# Neural-network predictions for known or invented materials

We ran ML-r2SCAN+rVV10 on non-crystalline Si₀.₈Ta₀.₂Ox (remark: a learned potential made the glass) and found that its Young's modulus is 67 GPa.